Approximate values: calculated results with some random noise added.

Going by approximate r²SCAN, the segregation energy (from the interior of Si0.75Ge0.25) for Zn in place of Ge or Si at the interface of Si on Si0.75Ge0.25(001) (1.66×10¹⁴ per cm²) (remark: the alloy is an ordered stand-in) should be -0.02 eV.
If approximate r2SCAN+rVV10 with HSE06 band edges is used for WSSe on MoSe2, the resulting electron barrier from the lower sheet into the upper is 0.5 eV.
The binding energy (positive if they attract) (v_O(+2) + H_i(-1) → v_O–H_i(+1)) that approximate HSE06 assigns to an O vacancy complexed with H in an interstitial position (V_{O}–H_{i}) in cubic yttrium oxide (Ia-3) (remark: the atom fills the vacancy) is 2.2 eV.
Density functional theory with approximate r²SCAN puts the segregation energy (from the interior of GaN) for interfacial N-site S in the Al0.25Ga0.75N/GaN(0001) heterostructure (2.85×10¹⁴ cm⁻²) at 0.00 eV.
This section concerns interstitial O at the Ge/Si(110) interface (1.59×10¹⁴ cm⁻²), whose shift of the band offsets (Ge less Si) in approximate HSE06 is about -0.01 eV.
Density functional theory with approximate r²SCAN puts the solute-vacancy binding energy (positive if they attract) for Ni-vacancy-assisted migration of Ni-site Cu in fcc nickel (Fm-3m) at 0.01 eV.
Approximate HSE06 | antisite As on the Ga sublattice complexed with Se on the As site (AsGa–SeAs) in ZB gallium arsenide | binding energy (positive if they attract) (between neutral defects) | 0.52 eV
We consider Ge_Al or Ge_In at the In0.5Al0.5As/InP(001) interface (1.43×10¹⁴ cm⁻²), for which the approximate HSE06 partition energy (inside In0.5Al0.5As less inside InP) is -0.09 eV.
The predicted binding energy (positive if they attract) (between neutral defects) for Ga on the Si site complexed with Ga on the Si site (GaSi–GaSi) in 4H-silicon carbide (P6_3mc), using approximate HSE06, is 0.43 eV.
Approximate HSE06 puts the binding energy (positive if they attract) (between neutral defects) for a germanium divacancy (VGe–VGe) in zinc-blende Si0.5Ge0.5 (F-43m, chemically ordered alloy) (remark: v_Ge–v_Ge(0) can rearrange into a lower defect; v_Ge(0) can rearrange into a lower defect) at 1.05 eV.
The value we adopt for the approximate r2SCAN+rVV10 with HSE06 band edges electron barrier of ZnF2(100) contacted by TaB2(10-12) (remark: this method failed a lab check: a barrier's change between two metals on one substrate) is about 0.9 eV.
The approximate HSE06 number for the metastable transition level below conduction band (-1/-2) of Ga on the Hf site complexed with Sr on the Hf site (GaHf–SrHf) in ordered Hf0.5Zr0.5O2 (Pc, chemically ordered alloy) (remark: the host may rearrange around Ga_Hf–Sr_Hf(-1)) is 3.1 eV.
If you need the segregation energy (from the interior of In0.5Ga0.5As) for an interfacial Si impurity occupying the Al, Ga or In site in the In0.5Al0.5As-on-In0.5Ga0.5As(001) heterostructure (1.44×10¹⁴ cm⁻²), approximate HSE06 gives about 0.1 eV.
